Learned estimates of DFT results for possibly hypothetical materials (not first-principles results).

With ML-r2SCAN, we obtain for AgPt<sub>2</sub>(PO<sub>4</sub>)<sub>3</sub> in R-3c, rhombohedral a vibrational free energy (1000 K) of -169 meV/atom.

With ML-r2SCAN, we obtain for Al<sub>15</sub>Pd in Pm-3m, cubic a vibrational free energy (1000 K) of -309 meV/atom.

Calculations on Tc2Ag3 in P3121 with ML-r²SCAN+rVV10 yield a vibrational free energy (1000 K) of -436 meV/atom.

With ML-r2SCAN, we obtain for CdCrPuO<sub>6</sub> in P-31c, trigonal a vibrational free energy (1000 K) of -236 meV/atom.

Calculations on LaBaPO in R-3m, rhombohedral with ML-r2SCAN yield a vibrational free energy (1000 K) of -406 meV/atom.

Calculations on La<sub>8</sub>MnHg<sub>3</sub>O<sub>16</sub> in P-1, triclinic with ML-r2SCAN yield a vibrational free energy (1000 K) of -319 meV/atom.

With ML-r2SCAN, we obtain for TaPd in Pm-3m, cubic a vibrational free energy (1000 K) of -458 meV/atom.

Calculations on KFe<sub>3</sub>(SeO<sub>4</sub>)<sub>2</sub>(OH)<sub>6</sub> in R-3m, rhombohedral with ML-r²SCAN+U yield a vibrational free energy (1000 K) of -111 meV/atom.

Calculations on NiCoV4O12 in C2 with ML-r²SCAN+U yield a vibrational free energy (1000 K) of -205 meV/atom.

Calculations on MgIn<sub>6</sub>MoO<sub>12</sub> in P-1, triclinic with ML-r²SCAN+U yield a vibrational free energy (1000 K) of -224 meV/atom.

With ML-r2SCAN, we obtain for MgSc<sub>10</sub>GeSb<sub>8</sub>S<sub>3</sub> in F-43m, cubic a vibrational free energy (1000 K) of -393 meV/atom.

With ML-r2SCAN, we obtain for Li<sub>4</sub>Y<sub>3</sub>LaSe<sub>8</sub> in R-3m, rhombohedral a vibrational free energy (1000 K) of -434 meV/atom.

Calculations on Sr<sub>7</sub>Hf(BO<sub>3</sub>)<sub>6</sub> in R-3, rhombohedral with ML-r2SCAN yield a vibrational free energy (1000 K) of -197 meV/atom.

Calculations on Ru<sub>2</sub>Al<sub>3</sub> in I4/mmm, tetragonal with ML-r2SCAN yield a vibrational free energy (1000 K) of -270 meV/atom.

Calculations on In<sub>8</sub>S in P-62m, hexagonal with ML-r2SCAN yield a vibrational free energy (1000 K) of -601 meV/atom.

With ML-r2SCAN, we obtain for SrV2O6 in C2/c a vibrational free energy (1000 K) of -242 meV/atom.

With ML-r2SCAN, we obtain for AgMg<sub>2</sub>AlS<sub>4</sub> in I-42m, tetragonal a vibrational free energy (1000 K) of -328 meV/atom.

Calculations on silver(III) oxide in Pn-3m, cubic with ML-r²SCAN+rVV10 yield a vibrational free energy (1000 K) of -261 meV/atom.

Calculations on ScZr<sub>4</sub>In<sub>5</sub> in P4/mmm, tetragonal with ML-r2SCAN yield a vibrational free energy (1000 K) of -441 meV/atom.

With ML-r2SCAN, we obtain for AgZn2AlS4 in I-42m a vibrational free energy (1000 K) of -350 meV/atom.

With ML-r²SCAN+rVV10, we obtain for Ba<sub>2</sub>Ce<sub>3</sub>S<sub>8</sub> in C2/m, monoclinic a vibrational free energy (1000 K) of -407 meV/atom.

With ML-r2SCAN, we obtain for La<sub>2</sub>Al<sub>17</sub> in R-3m, rhombohedral a vibrational free energy (1000 K) of -339 meV/atom.

Calculations on Sn2(Se2O5)(SeO3) in Fmmm with ML-r2SCAN yield a vibrational free energy (1000 K) of -261 meV/atom.

With ML-r2SCAN, we obtain for Ag<sub>2</sub>LiBiS<sub>4</sub> in I-4, tetragonal a vibrational free energy (1000 K) of -432 meV/atom.

With ML-r²SCAN+U, we obtain for gadolinium niobate in C2/m, monoclinic a vibrational free energy (1000 K) of -238 meV/atom.

With ML-r²SCAN+rVV10, we obtain for Mg<sub>2</sub>GaBi<sub>2</sub> in Ibam, orthorhombic a vibrational free energy (1000 K) of -507 meV/atom.

Calculations on CuScBTe<sub>3</sub> in Cm, monoclinic with ML-r²SCAN+rVV10 yield a vibrational free energy (1000 K) of -402 meV/atom.

With ML-r2SCAN, we obtain for Sc<sub>9</sub>Al<sub>3</sub>B<sub>3</sub>Mo<sub>2</sub>N<sub>2</sub> in Pm-3m, cubic a vibrational free energy (1000 K) of -255 meV/atom.

With ML-r²SCAN+rVV10, we obtain for GeSiS in P2, monoclinic a vibrational free energy (1000 K) of -310 meV/atom.

With ML-r2SCAN, we obtain for Nd<sub>2</sub>CdO<sub>4</sub> in C2/m, monoclinic a vibrational free energy (1000 K) of -293 meV/atom.

Calculations on Cs6TaI2O4F3 in P-1 with ML-r2SCAN yield a vibrational free energy (1000 K) of -468 meV/atom.

With ML-r²SCAN+rVV10, we obtain for YSb<sub>2</sub>Se<sub>3</sub> in P-3m1, trigonal a vibrational free energy (1000 K) of -490 meV/atom.